Rough figures, taken from calculations and perturbed at random.

As for the N–vacancy complex (N$_{O}$–V$_{Mg}$) in MgO (remark: N_O–v_Mg(+5) may not be converged; N_O–v_Mg can rearrange into a lower defect), the metastable trap level E$_{t}$ − E$_{v}$ (+4/+5) with approximate HSE06 hybrid DFT comes out at about 0.33 eV.
The approximate r2SCAN meta-GGA data give the three-dimensional diffusion barrier (upper limit) for migration of the Be interstitial in AlN (+2 charge state) (remark: The lowest form's or the saddle's largest moves, in the smaller cell and then in HSE06, add up to over 0.8 Å, so HSE06's value is less sure) as about 1.75 eV.
Based on approximate HSE06 hybrid DFT, the migration barrier height along [1 $\bar{1}$ 1] for migration of the He interstitial in garnet Y$_{3}$Al$_{5}$O$_{12}$ (neutral) is estimated at about 0.82 eV.
Method: approximate r2SCAN+rVV10; property: unrelaxed interfacial cleavage energy; structure: the 1L WSi$_{2}$N$_{4}$/Al(111) interface; value: 0.16 J/m².
Within the approximate r2SCAN+rVV10 with HSE06 band edges approximation, the n-type Schottky barrier height for a film of Pnma FeB(001) on P6$_{3}$/mmc CuAlO$_{2}$(10$\bar{1}$0) (remark: this method failed a lab check: a barrier's change between two metals on one substrate) takes the value 0.99 eV.
Modelling 1L-HfSSe/1L-MoTe$_{2}$ with approximate r2SCAN+rVV10 with HSE06 band edges, one finds that the conduction-band edge of the top layer above that of the bottom layer is -1.1 eV.
Based on approximate r2SCAN+rVV10 with HSE06 band edges, the conduction-band edge of the film above that of the substrate for the P6$_{3}$/mmc LaSeF(0001)/Fd$\bar{3}$m C(111) heterojunction is estimated at -0.70 eV.
Approximate r2SCAN (VASP, unrelaxed, k points: 3) | B substituting for Si in plane 3 (site 1, 4 Si neighbors) at the a-Ti$_{0.50}$Si$_{0.50}$/Si interface, wide sample 1 | segregation energy relative to the bulk | -0.78 eV
Approximate HSE06 hybrid DFT complex binding energy for neutral pair from neutral constituents (positive if bound) for the O–Zn complex (O$_{N}$–Zn$_{Al}$) in AlN: 5.36 eV.
For the Au–Ga complex (Au$_{Si}$–Ga$_{Si}$) in Si, the trap level E$_{t}$ − E$_{v}$ (−2/−1) expected from approximate r2SCAN meta-GGA is 0.43 eV.
For the C–F complex (C$_{Al}$–F$_{O}$) in sapphire (Al$_{2}$O$_{3}$) (remark: C_Al–F_O can rearrange into a lower defect), the complex binding energy for (C$_{Al}$–F$_{O}$)$^{•}$ formed from C$_{Al}^{×}$ + F$_{O}^{•}$ (positive if bound) expected from approximate HSE06 hybrid DFT is about 0.8 eV.
For the AlN/GaN(0001) heterostructure with an interfacial N atom replaced by As (0.71×10¹⁴ per cm²), approximate r2SCAN meta-GGA gives the dopant energy at the interface relative to that in bulk AlN as -1.46 eV.
Our approximate r2SCAN+rVV10 with HSE06 band edges estimate of the conduction-band edge of the top layer above that of the bottom layer for 1L-arsenene/1L-BiClTe is 0.65 eV.
We report the approximate r2SCAN meta-GGA dopant energy at the interface relative to that in bulk Si$_{0.25}$Ge$_{0.75}$ for interstitial O at the Ge/Si$_{0.25}$Ge$_{0.75}$(001) interface (1.59×10¹⁴ per cm²) (remark: the alloy is an ordered stand-in) as 0.1 eV.
The approximate r2SCAN (Ansatz, on VASP's structure, k points: 6) prediction for the segregation energy relative to the bulk of a-Co$_{0.50}$Si$_{0.50}$/Si interface model 3 with B_Si in plane 4 (site 1, 4 Si in the first shell) is -0.6 eV.
Turning to 1L-LaOBr/1L-PdSe$_{2}$ (remark: this method failed a lab check: barrier for holes), the approximate r2SCAN+rVV10 with HSE06 band edges valence-band edge of the bottom layer above that of the top layer amounts to 2.28 eV.
Note on migration of the Hf interstitial in ordered zinc-blende Si$_{0.5}$Ge$_{0.5}$ (+1 charge state, unpaired electrons: 3) (remark: If the spin changes on the way, to 1 unpaired electrons, the barrier in r2SCAN could be as low as 1.88 eV; If the spin changes on the way, to 1 unpaired electrons, the barrier in HSE06 could be as low as 1.95 eV): migration barrier for 3D diffusion with approximate r2SCAN meta-GGA is 2.00 eV.
The complex binding energy for (Al$_{Zr}$–C$_{O}$)′′′ formed from Al$_{Zr}$′ + C$_{O}$′′ (positive if bound) that approximate r2SCAN meta-GGA assigns to Al on Zr's site next to C on O's site in monoclinic ZrO2 (P21/c) is -0.37 eV.
